Estimates, from a fitted model

# ML-estimated a-axis length [Å]; ML-estimated bulk modulus [GPa]; ML-estimated Debye temperature [K]; ML-estimated formation enthalpy [eV/atom]
P4/ncc CaCrGe4O10 = 8.06, 100, 430, -2.22
P-3m1 Ti2CN4 = 4.310, 150, 450, -0.95
Rb6SBr4 (#167) = 11.41, 14, 140, -1.76
P31c Re3O7Cl7 = 8.06, 12, 160, -1.17
P-3m1 Ba2InRuS6 = 8.18, 50, 240, -1.29
NaAlGa4S8 (#216) = 7.84, 40, 290, -1.09
P42/n Nd4W2O11 = 7.48, 140, 380, -3.23
Tm2Hf2O7 (#227) = 9.81, 170, 460, -3.85
P4/nmm NdAsSe = 4.204, 80, 280, -1.63
Rb4Mo21Se25 (#167) = 9.93, 33, 180, -0.70
FeS2Pd7 (#139) = 5.619, 150, 240, -0.24
Y0.1Mg2.9Bi2 (#164) = 4.713, 40, 170, -0.35
Nb2In0.22Sn0.78C (#194) = 3.286, 170, 370, -0.49
P213 Mg2H8S3N2O12 = 8.19, 40, 470, -1.45
Sm0.75Gd0.25ClO (#129) = 4.407, 90, 310, -3.44
Al6Sb2Os (#189) = 6.81, 90, 320, -0.26
R-3 K2NaI3 = 7.24, 13, 140, -1.62
Fe2Ru2O7 (#227) = 7.47, 240, 550, -1.38
Sr4NaSb3O12 (#229) = 7.93, 140, 470, -2.48
AuAl2ClO4 (#123) = 4.611, 80, 380, -2.14
ScGaMoO6 (#102) = 4.700, 190, 580, -2.57
F-43m Ho4PtGa = 10.99, 72, 210, -0.77
R-3c Hg3YInS6 = 8.36, 50, 190, -0.82
Ce3Sn13Ir4 (#223) = 9.64, 100, 230, -0.57